Properties predicted by machine learning for possibly hypothetical materials (not simulated directly):

1. In0.75Al0.0625Ga0.1875P/GaPSb (Sb content 25%), strained to InP (001): ML-HSE06+SOC (remark: this method failed a lab check) electron barrier from the first layer into the second 0.08 eV
2. In0.3125Ga0.6875As0.25Sb0.75/In0.1875Al0.0625Ga0.75Sb, strained to GaSb (001): ML-HSE06+SOC (remark: this method failed a lab check) electron barrier from the first layer into the second 0.33 eV
3. Si0.46875Ge0.5Sn0.03125/Si0.21875Ge0.6875Sn0.09375, strained to Si (001): ML-HSE06+SOC (remark: this method failed a lab check) electron barrier from the first layer into the second 0.05 eV
4. InGaAs (In content 68.75%)/HgMgS (Hg content 12.5%), strained to GaAs (001): ML-HSE06+SOC (remark: this method failed a lab check) electron barrier from the first layer into the second 0.65 eV
5. AlAsSb (Sb content 93.75%)/InGaP (In content 37.5%), strained to GaP (001): ML-HSE06+SOC (remark: this method failed a lab check) electron barrier from the first layer into the second 0.60 eV
6. GaAsSb (Sb content 50%)/Zn0.1875Mg0.8125S0.5625Te0.4375, strained to ZnSe (001): ML-HSE06+SOC (remark: this method failed a lab check) electron barrier from the first layer into the second 0.25 eV
7. InAs/InAlSb (In content 62.5%), strained to GaSb (001): ML-HSE06+SOC (remark: this method failed a lab check) electron barrier from the first layer into the second 1.20 eV
8. In0.25Ga0.75Sb/In0.25Al0.625Ga0.125As0.375Sb0.625 on GaSb(001): ML-HSE06+SOC (remark: this method failed a lab check) electron barrier from the first layer into the second 0.29 eV
9. AlGaAs (Al content 25%)/ZnSeTe (Te content 25%), strained to GaAs (001): ML-HSE06+SOC (remark: this method failed a lab check) electron barrier from the first layer into the second -0.04 eV
10. Si0.8125Ge0.1875/Si0.375Ge0.625 on InP(110): ML-HSE06+SOC (remark: this method failed a lab check) electron barrier from the first layer into the second 0.15 eV
11. GaAs/ZnS0.0625Se0.375Te0.5625, strained to GaAs (001): ML-HSE06+SOC (remark: this method failed a lab check) electron barrier from the first layer into the second 0.48 eV
12. GaAsSb (Sb content 93.75%)/InSb, strained to GaSb (001): ML-HSE06+SOC (remark: this method failed a lab check) electron barrier from the first layer into the second -0.05 eV
13. InAlAs (In content 12.5%)/Al0.5Ga0.5As0.75Sb0.25, strained to GaAs (001): ML-HSE06+SOC (remark: this method failed a lab check) electron barrier from the first layer into the second 0.18 eV
14. Cd0.5Mg0.5S0.625Se0.375/CdSe on InP(001): ML-HSE06+SOC (remark: this method failed a lab check) electron barrier from the first layer into the second -0.67 eV
15. SiGe (Ge content 56.25%)/Si0.46875Ge0.46875Sn0.0625, strained to Si0.5Ge0.5 (110): ML-HSE06+SOC (remark: this method failed a lab check) electron barrier from the first layer into the second -0.09 eV
16. GaSb/InAlAs (In content 81.25%), strained to InAs (110): ML-HSE06+SOC (remark: this method failed a lab check) electron barrier from the first layer into the second -0.79 eV
17. ZnCdSe (Zn content 18.75%)/Al0.625Ga0.375As0.5625Sb0.4375, strained to Ge0.875Sn0.125 (110): ML-HSE06+SOC (remark: this method failed a lab check) electron barrier from the first layer into the second 0.90 eV
18. AlGaSb (Al content 56.25%)/AlAsSb (Sb content 81.25%), strained to InP (001): ML-HSE06+SOC (remark: this method failed a lab check) electron barrier from the first layer into the second -0.06 eV
19. AlP/In0.3125Al0.6875As0.3125P0.6875, strained to GaAs (001): ML-HSE06+SOC (remark: this method failed a lab check) electron barrier from the first layer into the second 0.40 eV
20. GaAsP (P content 81.25%)/Al0.375Ga0.625As0.6875Sb0.3125, strained to GaP (001): ML-HSE06+SOC (remark: this method failed a lab check) electron barrier from the first layer into the second -0.31 eV
21. AlAsP (P content 31.25%)/MgSTe (Te content 25%), strained to GaAs (001): ML-HSE06+SOC (remark: this method failed a lab check) electron barrier from the first layer into the second 0.35 eV
22. Al0.1875Ga0.8125As0.6875Sb0.3125/InAsP (P content 75%), strained to InAs (001): ML-HSE06+SOC (remark: this method failed a lab check) electron barrier from the first layer into the second -0.15 eV
23. SiGe (Ge content 96.875%)/AlP, strained to AlP0.875Sb0.125 (110): ML-HSE06+SOC (remark: this method failed a lab check) electron barrier from the first layer into the second -0.26 eV
24. SiGe (Ge content 50%)/SiSn (Sn content 6.25%), strained to Si0.75Ge0.25 (001): ML-HSE06+SOC (remark: this method failed a lab check) electron barrier from the first layer into the second -0.22 eV
25. In0.25Ga0.75As0.1875Sb0.8125/InAsSb (Sb content 18.75%), strained to InP (001): ML-HSE06+SOC (remark: this method failed a lab check) electron barrier from the first layer into the second -0.70 eV
26. In0.9375Al0.0625As0.3125P0.6875/In0.0625Al0.875Ga0.0625As, strained to AlAs0.8125Sb0.1875 (001): ML-HSE06+SOC (remark: this method failed a lab check) electron barrier from the first layer into the second 0.47 eV
27. Hg0.0625Zn0.9375Se0.1875Te0.8125/AlSb, strained to ZnSe0.1875Te0.8125 (110): ML-HSE06+SOC (remark: this method failed a lab check) electron barrier from the first layer into the second 0.06 eV
28. ZnCdSe (Zn content 37.5%)/In0.6875Al0.3125As0.5P0.5, strained to GaAs (001): ML-HSE06+SOC (remark: this method failed a lab check) electron barrier from the first layer into the second 0.49 eV
29. MgS0.1875Se0.8125/InP on In0.25Al0.75As(001): ML-HSE06+SOC (remark: this method failed a lab check) electron barrier from the first layer into the second -0.72 eV
30. InGaAs (In content 81.25%)/Al0.5Ga0.5As0.6875P0.3125, strained to AlP0.375Sb0.625 (001): ML-HSE06+SOC (remark: this method failed a lab check) electron barrier from the first layer into the second 0.73 eV
31. GaPSb (Sb content 62.5%)/InP, strained to Ge (110): ML-HSE06+SOC (remark: this method failed a lab check) electron barrier from the first layer into the second -0.20 eV
32. In0.4375Ga0.5625As0.8125P0.1875/MgS, strained to InP (001): ML-HSE06+SOC (remark: this method failed a lab check) electron barrier from the first layer into the second 1.08 eV